Source of all values: a machine-learned model estimating the named method's output, not calculations or measurements. Some random noise has been added.

The pair binding strength (energy by which the neutral pair lies below its separate neutral constituents) for a vacancy on the Hf sublattice directly beside the Re_Hf substitutional defect in polar orthorhombic HfO2, according to estimated HSE06, is about 2.8 eV.
Result for the nearest-neighbour configuration of Sb on the Se sublattice and the Hf_i defect in ZnSe, estimated HSE06 level, binding energy (cost of moving the two defects far apart, all species neutral): 3.1 eV.
We consider the defect formed when a vacancy left by a missing Ce atom captures the O interstitial in fluorite CeO2, for which the estimated HSE06 pair stabilization energy (energy saved by combining two neutral defects into a neutral complex) is 0.6 eV.
Using estimated HSE06, we find that the neutral-pair binding energy for a single Mo vacancy and one Mn atom adsorbed on the sheet in adjacent positions in the monolayer MoS2 lattice is 6.4 eV.
The estimated HSE06 value of the complex binding energy (sum of the two neutral formation energies minus that of the neutral pair) for a pair of adjacent defects in 4H-SiC comprising substitutional P on the C site and Sb on the C sublattice is about 0.7 eV.
Note on the nearest-neighbour pair of a single Pd interstitial and the Hf-on-Al substitution in zinc-blende AlAs: binding energy (energy released when two neutral defects form a neutral pair) with estimated HSE06 is about 1.3 eV.
We report the estimated HSE06 binding energy (neutral pair relative to its separate neutral parts, positive if bound) for HfO2 (Pca21) with B substituting for Hf sitting right next to C occupying one O site as 2.0 eV.
Based on estimated HSE06, the neutral-pair binding energy for a complex of interstitial B and the S_P substitutional defect at nearest-neighbour separation in zinc-blende GaP is estimated at about 1.0 eV.
In the estimated HSE06 description of Ta occupying one Si site next to Sb on the O sublattice in orthorhombic Si2N2O, the pair stabilization energy (energy saved by combining two neutral defects into a neutral complex) is 2.99 eV.
Applied to a pair of adjacent defects in SiC (F-43m) comprising Mo substituting for Si and a single Ni interstitial, estimated HSE06 gives the neutral-state binding energy as 2.3 eV.
Method: estimated HSE06; property: binding energy (drop in energy from two distant neutral defects to one neutral pair); structure: the nearest-neighbour pair of interstitial Pt and an extra Zn atom between lattice sites in SiC (P63mc); value: about 2.5 eV.
This section concerns Mg occupying one Sn site adjacent to one Li atom in an interstitial position in litharge-type SnO (remark: all defects neutral), whose pairwise binding energy in estimated HSE06 is 1.0 eV.
